ML estimates (not simulated directly):

Task: estimate the ML-r2SCAN result for Te₅Cu (Cmmm).
Answer: resistivity ρ at 300 K 38.8 μΩ-cm

Task: estimate the ML-r2SCAN result for the (13-1) surface of SrSn(AsO4)2 (C2/m) (from the bulk band edges).
Answer: ionization energy 8.15 eV